The accepted ML-estimated compression modulus of Hg$_{2}$SiO$_{4}$ is 122 GPa. So the ML-estimated bulk modulus of S0.99Se0.01 is 9 gigapascals. The ML-estimated bulk modulus shown by Rb0.26Na1.74MgC2O6 is 75 gigapascals. What's the ML-estimated bulk modulus of ScF? It's 76 GPa. Short answer: ML-estimated modulus of compression of GdDy$_{2}$As$_{3}$ is 80 GPa. At room temperature, Cd0.3Ba0.7O has an ML-estimated volume modulus of 80 GPa. For the model, AgSi$_{2}$As$_{3}$ gets an ML-estimated polycrystalline bulk modulus of 68 gigapascals.